compound	space group	case	theory	lattice contribution to thermal conductivity in the isotopically pure limit [W/(m·K)]
Sn4Pb4ICl3O8	P-1	at 300 K	ML-r²SCAN	0.81